Estimated by a model fitted to DFT

| compound | symmetry | system | method | migration barrier [eV] |
|---|---|---|---|---|
| Al2O3 | C2/m | Ni migration by the vacancy mechanism, θ-phase, on Al's site, paired with a vacancy of Al, charge -2 | ML-r²SCAN | 2.71 |
| polar orthorhombic hafnium oxide | #29 | I–vacancy pair moving on the O sublattice, 3+ charge state | surrogate HSE | 2.08 |
| germanium (Ge) | - | interstitial Cr (Cr_i) diffusion, 2+ charge state | surrogate r²SCAN | 0.57 |
| C | Fd-3m | S migration by the interstitial mechanism, diamond-cubic, charge -2 | estimated r²SCAN | 3.66 |
| ZnO | P63mc | Fe migration by the interstitial mechanism, wurtzite, charge +3 | ML-HSE | 0.92 |